formula, theory, remark, interface separation energy [J m⁻²]
yttrium diboride (10-11)/scandium monogermanide (010) stack, ML-r²SCAN+rVV10, this method failed a lab check, 2.07
hafnium dihydride (101)/niobium(110) stack, ML-r²SCAN+rVV10, this method failed a lab check, 3.28
nickel subsulfide (10-11)/zinc selenide (110) stack, ML-r²SCAN+rVV10, this method failed a lab check, 0.54
Pm-3m Ni3Si(111) on P63/mmc WSe2(0001), ML-r²SCAN+rVV10, this method failed a lab check, 0.86
Fm-3m KCl(100) on Ibam Ba2ZnAs2(010), ML-r²SCAN+rVV10, this method failed a lab check, 0.41
CaZn2As2(10-11)/molybdenum(111) stack, ML-r²SCAN+rVV10, this method failed a lab check, 2.48
Fm-3m ScAs(100) on P63mc MgO(10-10), ML-r²SCAN+rVV10, this method failed a lab check, 1.05
hafnium(0001)/aluminum(100) stack, ML-r²SCAN+rVV10, this method failed a lab check, 3.54